{"compound": "TiNi3O5", "space_group": "Cm, No. 8", "method": "ML-DFT-HSE06", "ε_∞": 4.94}
{"compound": "Ga4HgTe5Se", "space_group": "I-4", "method": "ML-DFT-HSE06", "ε_∞": 9.1}
{"compound": "K3SiF7", "space_group": "P4/mbm, No. 127", "method": "ML-DFT-HSE06", "ε_∞": 1.91}
{"compound": "Al24O41P2", "space_group": "P222, No. 16", "method": "ML-DFT-r2SCAN", "ε_∞": 2.88}